| compound | space group | system | method | remark | result |
|---|---|---|---|---|---|
| K<sub>2</sub>Se<sub>3</sub>(110)/cubic CdS(110) heterostructure | - | - | ML-r2SCAN+rVV10 with HSE06 band edges | - | valence-band offset (film minus the substrate) 0.81 eV |
| bilayer Hf5P2S4 | - | - | ML-r2SCAN+rVV10 | this method failed a lab check | work of separation 0.386 J/m2 |
| cation-ordered rock salt NbLi<sub>3</sub>O<sub>4</sub> | - | Ni incorporated on the Li sublattice (NiLi) | ML-hybrid DFT (HSE06) | further charges may be stable | (1−/0) charge transition level above the VBM 4.86 eV |
| Ta(110)–aluminium diboride-type YB<sub>2</sub>(10−11) interface | - | - | ML-r2SCAN+rVV10 | this method failed a lab check | work of separation 3.56 J/m2 |
| Rh | #223 | Ni in dilute solid solution | ML-DFT (r2SCAN) | - | heat of solution with respect to the pure elemental solute 0.14 eV |
| molybdenum nitride Mo<sub>3</sub>N<sub>4</sub> | #164 | (01-11)-oriented surface | ML-DFT (r2SCAN) | - | E<sub>vac</sub> − E<sub>F</sub> 4.50 eV |
| Y4BiSe2 | Cmcm | - | ML-DFT (r2SCAN) | - | predicted energy band gap 0.00 eV |
| La2NbN3 | C2/c | Nb and La on each other's sites, charge: 0 | ML-DFT (r2SCAN) | - | formation energy of a close antisite pair 3.66 eV |